Machine-learning estimates, not calculations

estimated r²SCAN+rVV10 predicts that Ti3AlC2(0001) on ZnGa2S4(100) (remark: this method failed a lab check: work of separation) has a work of separation of 2.66 J/m².
estimated r²SCAN+rVV10 gives Ccce AuSn4(010) on P41212 Ti5Si4(001) a work of separation of 2.36 J/m².
estimated r²SCAN+rVV10 predicts that NbGe2(10-10) on Rb2PtCl6(110) (remark: this method failed a lab check: work of separation) has a work of separation of 1.47 J/m².
estimated r²SCAN+rVV10 gives Ti5Si3(10-10) on HoS(100) a work of separation of 2.3 J/m².
estimated r²SCAN+rVV10 gives HfSi2(021) on Cr3C2(001) a work of separation of 3.82 J/m².
estimated r²SCAN+rVV10 gives ZnAl2O4(110) on GaP(110) a work of separation of 1.21 J/m².
estimated r²SCAN+rVV10 predicts that BaMg2Bi2(10-11) on K3Sb(10-11) has a work of separation of 0.53 J/m².
estimated r²SCAN+rVV10 gives LiPd(10-11) on Y2C(0001) a work of separation of 2.22 J/m².
estimated r²SCAN+rVV10 gives Pd3Te2(010) on Si(110) (remark: this method failed a lab check: work of separation) a work of separation of 2.09 J/m².
estimated r²SCAN+rVV10 gives Hf5Al3N(10-10) on YScO3(001) (remark: this method failed a lab check: work of separation) a work of separation of 1.98 J/m².
estimated r²SCAN+rVV10 gives NbRh3(111) on Ir3Si(101) a work of separation of 5.53 J/m².
estimated r²SCAN+rVV10 predicts that KO(110) on RuTe2(100) has a work of separation of 0.55 J/m².